Calculated results with some random noise added

When Te substituting for As with substitutional Te on the As site as its nearest neighbour in CuAu-I ordered InGaAs2 (space group P-4m2) (an ordered alloy) is calculated with approximate HSE06, the binding energy for all-neutral constituents is -0.91 eV.

We ran approximate HSE06 on a single Y atom replacing Hf adjacent to Y at a site normally held by Hf in o-HfO2 (space group Pca21) and found that its binding energy for E_F pinned at the conduction band's bottom is -0.08 eV.

We ran approximate HSE06 on the As_C substitutional defect directly beside one Ge atom in place of a host C atom in diamond and found that its energy lowering upon pairing, As_C(+1) + Ge_C(0) → As_C–Ge_C(+1) is -1.94 eV.

We ran approximate HSE06 on Y substituting for Hf as a nearest neighbour of the Y_Hf substitutional defect in HfSiO4 (space group I41/amd) and found that its binding energy, neutral complex from neutral partners is 0.04 eV.

When Na occupying one Mg site next to a vacant O site in rock-salt MgO is calculated with approximate HSE06, the binding energy in the neutral charge state is 4.23 eV.

When the nearest-neighbour configuration of the Si-on-B substitution and Si occupying one B site in zinc-blende BAs is calculated with approximate HSE06, the binding energy (positive if they attract) (Si_B(+1) + Si_B(+1) + 2 e⁻ → Si_B–Si_B(0)) is -0.09 eV.

We ran approximate HSE06 on the nearest-neighbour pair of a vacancy on the C sublattice and substitutional As on the Si site in 4H-SiC and found that its binding energy (positive if they attract) (As_Si(+1) + v_C(0) → As_Si–v_C(+1)) is 1.55 eV.

We ran approximate HSE06 on the nearest-neighbour configuration of one H atom in an interstitial position and one Zr atom in place of a host In atom in bixbyite In2O3 and found that its equilibrium binding energy at the conduction band's bottom is -0.29 eV.

We ran approximate HSE06 on a Cl atom occupying an O site next to a Ge atom occupying a Zr site in monoclinic ZrO2 and found that its binding energy (positive if they attract) (between neutral defects) is 1.42 eV.

When silicon substituting for indium next to a Sn_In substitution in zinc-blende InP is calculated with approximate HSE06, the binding energy with the Fermi level at the valence band's top is -0.43 eV.

We ran approximate HSE06 on a Ca_Al substitution next to Li substituting for Al in wurtzite AlN (remark: the host may rearrange around Ca_Al–Li_Al(+2)) and found that its binding energy (positive if they attract) (Ca_Al(+1) + Li_Al(+1) → Ca_Al–Li_Al(+2)) is 0.68 eV.

We ran approximate HSE06 on the In_Zn substitutional defect paired with the Li_Zn substitutional defect at nearest-neighbour distance in wurtzite ZnO (space group P63mc) (remark: Li_Zn probably holds its hole too weakly here) and found that its complex binding energy with E_F at mid-gap is 0.83 eV.

We ran approximate HSE06 on the nearest-neighbour configuration of Y occupying one Hf site and one Al atom in place of a host Hf atom in Hf0.5Zr0.5O2 in hafnia's polar orthorhombic form, with Hf and Zr in alternate (001) planes (remark: the host may rearrange around Al_Hf–Y_Hf(0)) and found that its binding energy (positive if they attract) (Al_Hf(0) + Y_Hf(0) → Al_Hf–Y_Hf(0)) is 1.59 eV.

We ran approximate HSE06 on a gallium atom occupying a silicon site paired with phosphorus substituting for silicon in α-quartz SiO2 (space group P3221) and found that its binding energy (positive if they attract) (Ga_Si(-1) + P_Si(+1) → Ga_Si–P_Si(0)) is 1.42 eV.

When the F_O-Mg_Zn pair in InGaZnO4 (space group P2/m) (an ordered alloy) is calculated with approximate HSE06, the binding energy with the Fermi level at the valence band's top is 0.3 eV.

When Au on Si's site next to interstitial Fe in diamond cubic Si (space group Fd-3m) is calculated with approximate HSE06, the binding energy (positive if they attract) (Au_Si(-1) + Fe_i(+1) → Au_Si–Fe_i(0)) is 1.04 eV.

When the H_i defect adjacent to a single Al vacancy in rhombohedral LaAlO3 is calculated with approximate HSE06 (remark: the host may rearrange around v_Al–H_i(0); the host may rearrange around v_Al(-1)), the binding energy of the pair in charge state 0 is 1.99 eV.

When Cl on the O sublattice immediately neighbouring H at an interstitial site in cuprite Cu2O is calculated with approximate HSE06, the binding energy (positive if they attract) (Cl_O(0) + H_i(0) → Cl_O–H_i(0)) is 1.13 eV.

When zinc on the gallium site beside a boron atom occupying a gallium site in zinc-blende GaAs (space group F-43m) is calculated with approximate HSE06, the binding energy for E_F pinned at mid-gap is 0.38 eV.

When Ge on Ga's site next to Mg on Ga's site in β-Ga2O3 is calculated with approximate HSE06, the neutral complex dissociation energy is 3.58 eV.

When a complex of a V_Se vacancy and a missing W atom in bulk 2H-WSe2 is calculated with approximate HSE06 (remark: v_Se–v_W(-3) may not be converged), the binding energy for v_Se(-1) + v_W(-2) → v_Se–v_W(-3) is 1.72 eV.

When P on S's site next to interstitial H in bulk 2H-MoS2 is calculated with approximate HSE06, the binding energy of the 0 complex is 1.73 eV.